Machine-learning estimates, not calculations

| compound | space group | case | method | remark | result |
|---|---|---|---|---|---|
| beta-gallium sesquioxide | - | S–Cr complex (S_{O}–Crᵢ) | ML-estimated HSE06 | - | complex binding energy (energy cost of separating the pair) for S_{O} (q = 0) + Crᵢ (q = +2) -> (S_{O}–Crᵢ) (q = +2) 0.03 eV |
| m-zirconium(IV) oxide | - | Sn–Cu complex (Sn_{Zr}–Cuᵢ) | surrogate HSE06 | - | complex binding energy (energy cost of separating the pair) for neutral pair from neutral constituents 0.88 eV |
| 3C-carborundum | No. 216 | Be–I complex (BeSi–ISi) | estimated HSE06 | shallow levels aren't counted | (1+/0) donor level above the valence band 1.62 eV |
| zincblende gallium monoarsenide | No. 216 | Cl–Li complex (Cl_{As}–Liᵢ) | ML-predicted HSE06 | - | complex binding energy (energy cost of separating the pair) for neutral pair from neutral constituents 0.28 eV |
| alpha-aluminum(III) oxide | - | Sb–Zn complex (SbAl–ZnAl) | surrogate HSE06 | - | complex binding energy (energy cost of separating the pair) for Sb_{Al} (q = +2) + Zn_{Al} (q = 0) -> (Sb_{Al}–Zn_{Al}) (q = +2) 0.2 eV |
| rhombohedral perovskite lanthanum aluminium oxide | - | Ti–W complex (TiAl–WLa) | ML-HSE06 | - | complex binding energy (energy cost of separating the pair) for n-type limit, EF = Ec 0.69 eV |
| nickel | No. 225 | diffusion of Ni-site Pt via Ni vacancies, fcc | ML-r²SCAN | - | migration barrier 1.44 eV |
| 2H-tungsten(IV) selenide | - | Na–Nb complex (NaW–NbW) | ML-HSE06 | - | complex binding energy (energy cost of separating the pair) for Na_{W} (q = -2) + Nb_{W} (q = -1) -> (Na_{W}–Nb_{W}) (q = -3) -0.58 eV |
| cuprite red copper oxide | - | C–Sc complex (CO–ScCu) | ML-estimated HSE06 | - | complex binding energy (energy cost of separating the pair) for C_{O} (q = -1) + Sc_{Cu} (q = +2) -> (C_{O}–Sc_{Cu}) (q = +1) 1.62 eV |
| wurtzite gallium mononitride | - | Ge–Sb complex (GeGa–SbGa) | ML-HSE06 | shallow levels aren't counted | (2+/1+) double donor level below the conduction band 0.2 eV |
| B3 aluminium arsenide | - | H–K complex (Hᵢ–Kᵢ) | ML-predicted HSE06 | shallow levels aren't counted | (2+/0) transition level below the conduction band 1.5 eV |
| ZrSiO4 | I41/amd | Ge migration by the interstitial mechanism, zircon-type, charge +4 | ML-estimated r²SCAN | - | migration barrier 0.99 eV |
| cubic gallium monophosphide | - | Be–Ca complex (BeGa–CaGa) | ML-estimated HSE06 | - | complex binding energy (energy cost of separating the pair) for p-type limit, EF = Ev 0.28 eV |
| wurtzite ZnO | P63mc | Al on Zn's site next to interstitial Li | ML-predicted HSE06 | - | complex binding energy (energy cost of separating the pair) for EF = Ev + Eg/2 -0.59 eV |
| hafnium(IV) silicate | No. 141 | interstitial Ga (Gaᵢ) diffusion, zircon-type, q=-1 | surrogate r²SCAN | - | migration barrier 0.49 eV |
| ceria (ceric oxide) | No. 225 | Y–Li complex (Y_{Ce}–Liᵢ) | ML-predicted HSE06 | shallow levels aren't counted | (1+/0) donor level above the valence band 0.62 eV |
| α-quartz silicon(IV) oxide | - | Ga–Be complex (Ga_{Si}–Beᵢ) | estimated HSE06 | shallow levels aren't counted | (1+/1−) transition level above the valence band 6.12 eV |
| monoclinic hafnium(IV) oxide | - | W–Cr complex (W_{Hf}–Crᵢ) | ML-predicted HSE06 | shallow levels aren't counted | (0/1−) acceptor level above the valence band 4.56 eV |
| wurtzite beryllium monoxide | - | Fe–O complex (Fe_{Be}–Oᵢ) | surrogate HSE06 | - | complex binding energy (energy cost of separating the pair) for Fe_{Be} (q = +1) + Oᵢ (q = +1) -> (Fe_{Be}–Oᵢ) (q = +2) -0.06 eV |
| hexagonal La2O3 | P-3m1 | interstitial Be next to interstitial C | ML-predicted HSE06 | - | complex binding energy (energy cost of separating the pair) for Beᵢ (q = +2) + Cᵢ (q = 0) -> (Beᵢ–Cᵢ) (q = +2) 0.65 eV |
| magnesium monoxide | No. 225 | Sc–H complex (Sc_{Mg}–Hᵢ) | ML-estimated HSE06 | - | complex binding energy (energy cost of separating the pair) for EF = Ev + Eg/2 -0.45 eV |
| ZB indium monophosphide | - | Si–Li complex (Si_{In}–Liᵢ) | estimated HSE06 | - | complex binding energy (energy cost of separating the pair) for neutral pair from neutral constituents -0.4 eV |
| beta-Si3N4 | P63/m | Fe on Si's site next to P on Si's site | ML-predicted HSE06 | - | complex binding energy (energy cost of separating the pair) for Fe_{Si} (q = 0) + P_{Si} (q = +1) -> (Fe_{Si}–P_{Si}) (q = +1) 0.21 eV |
| indium gallium zinc oxide | No. 10 | Al–Fe complex (AlGa–FeGa), ordered alloy phase | ML-predicted HSE06 | shallow levels aren't counted | (1+/0) donor level above the valence band 0.35 eV |